Read every value below as a machine-learned estimate of what the stated method would give, not as a calculation or measurement. Some random noise has been added.

The ML-HSE06 functional places the binding energy (drop in energy from two distant neutral defects to one neutral pair) for the nearest-neighbour pair of C at an interstitial site and a single Hf interstitial in SiC (F-43m) at 2.60 eV.
Using ML-HSE06, we find that the pair dissociation energy (energy needed to split the neutral pair into isolated neutral defects) for a defect pair in α-quartz SiO2 with an interstitial Cu atom next to the Y-on-Si substitution is 6.40 eV.
ML-HSE06 binding energy for a single vanadium atom replacing Ga and a vacancy left by a missing N atom in adjacent positions in the GaN lattice (remark: all defects neutral): about 0.9 eV.
With exchange and correlation described by ML-HSE06, the pairwise binding energy for the Zr interstitial directly beside S substituting for O in In2O3 (Ia-3) (remark: all defects neutral) is -0.7 eV.
According to ML-HSE06, the neutral binding energy (referenced to the two isolated neutral defects, positive if pairing is favoured) for an extra Cr atom between lattice sites adjacent to the Cd_B substitutional defect in bulk hexagonal BN equals 5.0 eV.
Evaluating the pair binding energy (neutral charge states, negative if unbound) for Mn at an interstitial site as a nearest neighbour of an interstitial W atom in monoclinic HfO2 with ML-HSE06 gives 0.8 eV.
The binding energy for the Ti_i defect immediately neighbouring the H_F substitutional defect in fluorite CaF2 (remark: all defects neutral), according to ML-HSE06, is about 3.1 eV.
If you need the association energy (energy released on pairing, with all species neutral) for the 1NN complex of an extra H atom between lattice sites with Y substituting for B in cubic BN, ML-HSE06 gives about 1.1 eV.
The pair binding energy (neutral charge states, negative if unbound) obtained with ML-HSE06 for the first-neighbour pair formed by the Mo interstitial and a single Ti interstitial in cuprite Cu2O is 0.9 eV.
Question: For a complex of substitutional Si on the O site and an extra H atom between lattice sites at nearest-neighbour separation in crystalline InGaZnO4, with Ga and Zn ordered in rows, what is the association energy (energy released on pairing, with all species neutral) in ML-HSE06? Answer: about 1.0 eV.
The ML-HSE06 prediction for the pair binding energy (neutral charge states, negative if unbound) of the 1NN complex of interstitial Zn with the H_C substitutional defect in 4H-SiC is about 4.3 eV.
For reference, the ML-HSE06 association energy (energy released on pairing, with all species neutral) for the nearest-neighbour pair of interstitial O and interstitial vanadium in wurtzite ZnO is about 4.1 eV.
The ML-HSE06 prediction for the pair binding energy of Ba occupying one La site next to a single B interstitial in LaAlO3 (remark: all defects neutral) is 5.2 eV.
